# Neural-network predictions for possibly hypothetical materials (not calculations)

Crystal; Space group; System; Functional; Remark; Result
OsAl3; P-42m; Al_Os + Os_Al antisite pair, charge: 0; ML-r2SCAN meta-GGA; -; energy to exchange two nearby atoms 2.99 eV
β-In0.5Al1.5O3–β-Al0.5In0.25Ga1.25O3 heterointerface on β-Ga2O3(−201); -; -; an ML model of a dielectric-dependent hybrid + spin-orbit coupling; this method failed a lab check; electron barrier from the first layer into the second -0.73 eV
SrLuBi3As2O12; Pm; -; ML-HSE06 hybrid DFT; -; electronic permittivity 4.35
Y3BiIn2; Pmmn; -; ML-r2SCAN meta-GGA; -; bulk modulus 59 GPa
(118) MoRh2Cu surface; I-4m2; -; ML-r2SCAN meta-GGA; -; work function 4.57 eV
K3DyV2O8; P-3m1; -; ML-r2SCAN meta-GGA; -; hole mass 4.2 m_e
BaCa2Te3; Immm; at 300 K; ML-r²SCAN+rVV10; -; isotopically pure lattice thermal conductivity 4.2 W/(m K)
Pd (001) deposited on ZrSiO4 (100); -; -; ML-r²SCAN+rVV10; this method failed a lab check; work of separation 1.07 J/m²
Ba2Si5N8; Pmn21; interstitial H; an ML model of the study of a defect (r²SCAN, against HSE06's band edges); further charges may be stable; defect's formation energy in mid-gap, under the growth that favours it 1.32 eV
ordered Cs0.75Rb0.25YH2S8; P-1; -; ML-r²SCAN+rVV10; -; hole mass 8.3 m_e
(111) RbAgO3 surface; C2/c; -; ML-r2SCAN meta-GGA; -; ionization potential 4.60 eV
ZnSc2O4; Fd-3m; -; ML-r2SCAN meta-GGA; -; mean linear thermal expansion at 300 K 7.3 ppm/K
film of LaRh (010) on CsO (011); -; -; ML-r²SCAN+rVV10 with HSE06 band edges; this method failed a lab check; electron barrier 1.43 eV
Ga0.75Al0.25N–Al0.625In0.375N heterointerface on GaN(0001); -; -; ML-HSE06 + spin-orbit coupling; this method failed a lab check; electron barrier from the first layer into the second -0.69 eV
Ba3Al2P4; Pnma; -; ML-HSEsol; -; static dielectric constant 17.5
Ga8AlMg2; R-3m; -; ML-r2SCAN meta-GGA; -; bulk modulus 59 GPa
(001) Be2V4Bi3BO18 surface; Pbcn; -; ML-r²SCAN+rVV10; -; ionization potential 7.35 eV
Ir (111) deposited on Al-terminated Ta2AlC (0001); -; -; ML-r²SCAN+rVV10; this method failed a lab check; work of separation 5.11 J/m²
ZrMn4Ag4Te6Se6; C2/m; -; ML-r2SCAN meta-GGA; -; predicted band gap 0.00 eV
InSb0.125As0.875–In0.375Al0.625As0.875Sb0.125 heterointerface on InP(001); -; -; ML-HSE06 + spin-orbit coupling; this method failed a lab check; electron barrier from the first layer into the second 0.83 eV
(11-20) stillwellite-type barium borophosphate surface; -; from the bulk band edges; ML-HSE06 hybrid DFT; -; ionization potential 8.02 eV
CdS/In0.4375Al0.5625As0.875P0.125 on In0.0125Al0.9875As(001); -; -; ML-HSE06 + spin-orbit coupling; this method failed a lab check; hole barrier from the first layer into the second -1.16 eV
KZr2N3; R3m; -; ML-r2SCAN meta-GGA; -; static dielectric constant 36.9
ordered GaAs0.75P0.25; P-43m; H_i, in the growth that favours it most; ML-r²SCAN with HSE06 band edges; further charges may be stable; formation energy with Fermi level in mid gap 2.19 eV
zinc metatitanate; R3c; Ni_i; ML-HSE06 hybrid DFT; further charges may be stable; transition level above valence band (0/-1) 4.05 eV
EuMoO4Br; P-1; -; ML-r2SCAN meta-GGA; -; predicted band gap 0.09 eV
(11-1) Y3(OF)I5 surface; C2/c; -; ML-r2SCAN meta-GGA; -; ionization potential 4.29 eV
La3TaPd2Pt; Cmmm; -; ML-r2SCAN meta-GGA; -; resistivity at 300 K 68 μΩ cm
ordered In0.0625Ga1.9375O3; R3; -; ML-r2SCAN meta-GGA; -; static dielectric constant 14.0
a-SiO2/a-HfO2 interface with Rb–Po oxide interlayer (cation ratio 75:25); -; -; ML-r2SCAN meta-GGA; "a learned potential made the glass; this method failed a lab check; the HfO2 is largely crystalline"; threshold shift -1.803 V
Cr in Pt at 800 K; -; -; ML-r2SCAN meta-GGA; -; free energy of segregation to grain boundaries 0.08 eV
Ca5Ag3 deposited on CdTe (001); -; -; ML-r2SCAN meta-GGA; -; interface energy -2.17 J/m²